Estimates for ideal, clean interfaces

β-K2SO4 (001) covered by orthorhombic ZrGe2 (001)
functional: ML-estimated r2SCAN+rVV10
remark: this method failed a lab check: work of separation
work of separation W_sep: 0.66 J m⁻²

cubic PbSe (100) covered by tetragonal TiH2 (101)
functional: ML-estimated r2SCAN+rVV10
remark: this method failed a lab check: work of separation
work of separation W_sep: 0.69 J m⁻²

I4/mmm PbF4(001) on Fm-3m RbBr(100)
functional: ML-estimated r2SCAN+rVV10
work of separation W_sep: 0.33 J m⁻²

rhombohedral RbNdSe2 (0001) covered by hexagonal WC (11-20)
functional: ML-estimated r2SCAN+rVV10
remark: this method failed a lab check: work of separation
work of separation W_sep: 0.43 J m⁻²

Pm-3m SmRh(100) on P2/c InNbO4(11-1)
functional: ML-estimated r2SCAN+rVV10
remark: this method failed a lab check: work of separation
work of separation W_sep: 2.84 J m⁻²

chalcopyrite AgInTe2 (001) covered by cubic SrS (100)
functional: ML-estimated r2SCAN+rVV10
work of separation W_sep: 0.31 J m⁻²

P4/mmm CoPt(100) on Cmcm Gd3NbO7(100)
functional: ML-estimated r2SCAN+rVV10
remark: this method failed a lab check: work of separation
work of separation W_sep: 1.8 J m⁻²

Fd-3m NdPt2(110) on Fm-3m Co2FeGa(100)
functional: ML-estimated r2SCAN+rVV10
work of separation W_sep: 3.5 J m⁻²

Ru (0001)–MnP-type PdSi (111) interface
functional: ML-estimated r2SCAN+rVV10
remark: this method has passed no lab check, and failed one on pairs that react
work of separation W_sep: 3.69 J m⁻²

Im-3m Ra(110) on Im-3 CoSb3(110)
functional: ML-estimated r2SCAN+rVV10
remark: this method failed a lab check: work of separation
work of separation W_sep: 1.54 J m⁻²

P41212 TeO2(110) on Ama2 Sr2GeSe4(100)
functional: ML-estimated r2SCAN+rVV10
work of separation W_sep: 1.06 J m⁻²

rock-salt NiO (100) covered by hexagonal InN (11-20)
functional: ML-estimated r2SCAN+rVV10
work of separation W_sep: 1.25 J m⁻²

SiC (111)B (F-43m) covered by cubic GaN (111)A
functional: ML-estimated r2SCAN+rVV10
work of separation W_sep: 7.54 J m⁻²

Pt3Sn(111) on VSi2(0001) (C40 structure)
functional: ML-estimated r2SCAN+rVV10
remark: this method has passed no lab check, and failed one on pairs that react
work of separation W_sep: 3.69 J m⁻²

Pnma MoGe2(001) on Im-3m V(100)
functional: ML-estimated r2SCAN+rVV10
work of separation W_sep: 4.91 J m⁻²

rhombohedral Bi2Te2S (0001) covered by B2 TiRe (100)
functional: ML-estimated r2SCAN+rVV10
remark: this method failed a lab check: work of separation
work of separation W_sep: 2.04 J m⁻²

marcasite-type CuSe2 (010) covered by α-MoGe2 (100)
functional: ML-estimated r2SCAN+rVV10
work of separation W_sep: 1.36 J m⁻²

Au (001)–ZrO2 (−111) (baddeleyite type) interface
functional: ML-estimated r2SCAN+rVV10
remark: this method failed a lab check: a work of adhesion's change between two substrates
work of separation W_sep: 0.86 J m⁻²

rhombohedral InF3 (0001) covered by hexagonal K3Bi (0001)
functional: ML-estimated r2SCAN+rVV10
work of separation W_sep: 1.17 J m⁻²

cubic CoGa (110) covered by tetragonal NbPd3 (001)
functional: ML-estimated r2SCAN+rVV10
work of separation W_sep: 4.22 J m⁻²

chalcopyrite CuAlTe2 (110) covered by cation-ordered rock-salt Li3NbO4 (110)
functional: ML-estimated r2SCAN+rVV10
work of separation W_sep: 0.79 J m⁻²

hexagonal Nb3Se4 (10-10) covered by orthorhombic SrNbO3 (100)
functional: ML-estimated r2SCAN+rVV10
work of separation W_sep: 1.31 J m⁻²

pyrochlore Gd2Ti2O7 (110) covered by monoclinic TaSe3 (001)
functional: ML-estimated r2SCAN+rVV10
remark: this method failed a lab check: work of separation
work of separation W_sep: 0.42 J m⁻²

Fm-3m Ag(110) on Fm-3m Cs2SnCl6(100)
functional: ML-estimated r2SCAN+rVV10
remark: this method failed a lab check: work of separation
work of separation W_sep: 0.27 J m⁻²